# Values estimated by a neural network for materials that may not exist

Compound & Symmetry & Method & Remark & Result \\
\hline
amorphous aluminum hafnium oxynitride (Al$_{0.71}$Hf$_{0.29}$O$_{0.822}$N$_{0.548}$) & - & ML-DFT (r2SCAN) & a learned potential made the glass & static dielectric constant 13.3 \\
CuAlS$_{2}$(101) contacted by HfMo$_{2}$(100) & - & ML-r2SCAN+rVV10 with HSE06 band edges & this method failed a lab check & electron barrier height 1.44 eV \\
hexagonal La$_{3}$BaSe$_{4}$ & P6$_{3}$/mmc & ML-r2SCAN+rVV10 & - & E$_{f}$ -2.26 eV/atom \\
tetragonal In$_{3}$Pd$_{4}$Mn & P4/mmm & ML-DFT (r2SCAN) & - & estimated E$_{g}$ 0.00 eV \\
Sr4Ca2Ge9Pt12Au3 & P-4m2 & ML-DFT (r2SCAN) & - & elastic shear modulus 23.2 GPa \\
orthorhombic KCsS & Pnma & ML-r2SCAN+rVV10 & - & effective mass of a hole (m*$_{h}$) 3.4 m_0 \\
amorphous Ho0.7Hf0.3O1.65 on GaN & - & ML-r2SCAN with hybrid band edges & a learned potential made the glass; this method failed a lab check; 4f levels left out & conduction-edge offset (insulator minus the semiconductor) 1.54 eV \\
NbSi$_{2}$/β-Ga$_{2}$O$_{3}$(001) stack & - & ML-r2SCAN with HSE06 band edges & this method failed a lab check & electron barrier height 0.41 eV \\